Estimated by a model fitted to DFT

Task: estimate the ML-predicted r2SCAN+rVV10 result for cubic SiGe(110) deposited on cubic GaP(110).
Answer: ideal work of separation (W_sep) 2.62 J m⁻²

Task: estimate the ML-predicted r2SCAN+rVV10 result for hexagonal Ti2AlC(0001) deposited on C15 PrMg2(100).
Answer: ideal work of separation (W_sep) 2.7 J m⁻²

Task: estimate the ML-predicted r2SCAN+rVV10 result for CrB-type NiB(010) deposited on orthorhombic LiC(101) (remark: this method failed a lab check: work of separation).
Answer: ideal work of separation (W_sep) 0.66 J m⁻²

Task: estimate the ML-predicted r2SCAN+rVV10 result for cubic Mo3Ga(100) deposited on orthorhombic CaSO4(010) (remark: this method failed a lab check: work of separation).
Answer: ideal work of separation (W_sep) 0.87 J m⁻²